ML-DFT-r2SCAN predicts that Mn₃Ba on an amorphous Al₂O₃ substrate, with 7 interfacial O atoms per nm² (remark: a learned potential made the glass) has an unrelaxed Wad of 1.95 J/m^2.
ML-DFT-r2SCAN gives the (0001) surface plane of Sn₂Al₃Ti₁₅ (R3̄) a γ_surf of 1.85 J/m^2.
ML-r2SCAN+rVV10 predicts that InZnYSe₃ (Cmcm) has an αV/3 at 300 K of 19.3 10⁻⁶/K.
ML-DFT-r2SCAN gives the (311) surface plane of AlHgCa₂ (Fm3̄m) an E_vac − EF of 2.97 eV.
ML-r2SCAN+rVV10 predicts that tetragonal GeO₂(101)/SrMnO₃(111) (remark: this method failed a lab check) has an ideal work of separation of 1.79 J/m^2.
ML-r2SCAN+rVV10 with HSE06 band edges predicts that Pnma CaTiO3(100) on Ia-3 La2O3(110) has a band offset VBM(CaTiO₃) − VBM(La₂O₃) of -0.75 eV.
ML-r2SCAN+rVV10 gives amorphous InPTe (atomic ratio In:P:Te = 10:9:81) (remark: a learned potential made the glass) a modulus of elasticity of 20.7 GPa.
ML-DFT-r2SCAN predicts that amorphous Y–Sr–Si–O (29.6 at.% Y, 8.6 at.% Sr, 2.9 at.% Si and 58.8 at.% O) (remark: a learned potential made the glass) has a per-atom formation energy of -3.44 eV/atom.
ML-DFT-r2SCAN gives amorphous Si₂₈.₁La₄.₄Ta₁.₄O₆₆.₂ (remark: a learned potential made the glass) a per-atom formation energy of -3.02 eV/atom.
ML-r2SCAN+rVV10 predicts that WAg₂Se₄ in bilayer form (remark: this method failed a lab check) has a W_sep of 0.280 J/m^2.
ML-DFT-r2SCAN predicts that the (011̄2) surface plane of V₄Ti₃Ba₈O₂₄ (P3̄m1) has an ionisation energy of 5.65 eV.
ML-r2SCAN+rVV10 predicts that InCa₂SbO₆ (Fm3̄m) has an estimated band gap Eg of 2.67 eV.